Machine-learning estimates, not calculations

ML-HSE06 predicts that the nearest-neighbour configuration of Ti on the Hf sublattice and the Fe interstitial in monoclinic HfO2 has a complex binding energy, Ti_Hf(0) + Fe_i(+4) → Ti_Hf–Fe_i(+4) of 0.65 eV.

estimated HSE06 predicts that a Nb_Sn substitution next to Nb replacing a Sn atom in rutile SnO2 in P42/mnm has a Fermi-level-dependent binding energy at the valence band's top of -0.18 eV.

ML-predicted HSE06 predicts that Fe at a site normally held by Al directly beside the Ga_O substitutional defect in α-Al2O3 has a Fermi-level-dependent binding energy at mid-gap of 1.83 eV.

estimated DFT-HSE06 predicts that a vanadium interstitial paired with a substitutional Se dopant in silicon-I has a binding energy for (Se_Si–vanadium_i)^{0} formed from Se_Si^{0} + vanadium_i^{0} (energy cost of separating the pair) of 1.23 eV.

ML-estimated HSE06 predicts that Ti substituting for B next to a single Zr atom replacing B in BN in F-43m has a binding energy for Ti_B(0) + Zr_B(0) → Ti_B–Zr_B(0) of 1.54 eV.

ML-HSE06 predicts that a complex of Mg substituting for C and Sb occupying one C site at nearest-neighbour separation in 4H-SiC has a binding energy of the neutral pair of 2.66 eV.

ML-estimated HSE06 gives an extra, interstitial F atom beside a C interstitial in monoclinic ZrO2 a binding energy (positive if they attract) (between neutral defects) of 2.57 eV.

ML-HSE06 predicts that the Hf_Ga-O_i pair in crystalline InGaZnO4, with Ga and Zn ordered in rows has a binding energy (Fermi level at the conduction band's bottom) of 1.51 eV.

estimated HSE06 predicts that the Lu_Ga-Zn_Ga pair in wurtzite GaN has a complex binding energy for total charge -1 of 0.05 eV.

ML-predicted HSE06 predicts that the nearest-neighbour pair of the Pt_Si substitutional defect and Sn at a site normally held by Ge in SiGe, ordered as zinc blende (the real alloy is random) has a reaction energy gain for Pt_Si(-1) + Sn_Ge(0) → Pt_Si–Sn_Ge(-1) of 0.2 eV.

ML-HSE06 predicts that W on In's site next to a vacancy of O in bixbyite In2O3 in Ia-3 has a binding energy (positive if they attract) (between neutral defects) of 0.15 eV.

surrogate HSE06 gives Ba on Si's site next to F on O's site in α-quartz SiO2 a binding energy of the +1 complex of 2.62 eV.

ML-estimated hybrid DFT (HSE06) predicts that a defect pair of a vanadium interstitial defect and a B-for-Al substitution in wurtzite AlN in P63mc has a binding energy (B_Al⁰ + vanadium_i⁰ → (B_Al-vanadium_i)⁰, > 0 is attractive) of 1.22 eV.

surrogate HSE06 predicts that a potassium interstitial beside tantalum at a zinc site in zinc-blende ZnS has a binding energy (attraction positive) for Ta_Zn(0) + K_i(+1) → Ta_Zn–K_i(+1) of 0.28 eV.

ML-predicted HSE06 predicts that the Cl_O-La_Ga pair in β-Ga2O3 has a fixed-charge binding energy (q = +1) of 0 eV.

ML-HSE06 predicts that the first-neighbour pair formed by the Fe_i defect and an extra Co atom between lattice sites in diamond has a binding energy with pair and constituents neutral of 1.75 eV.